Surrogate-model predictions for real and hypothetical materials (not calculations).

Crystal; Symmetry; Theory; Formation energy per atom [eV per atom]
SrScSb; I4/mmm; ML-r2SCAN+rVV10; -1.0
PuTa2Ru3; P-3m1; ML-r²SCAN; -0.3
zirconium(I) chloride (ZrCl); R-3m; ML-r2SCAN+rVV10; -1.6
Rh2HfO5; Cc; ML-r²SCAN; -1.9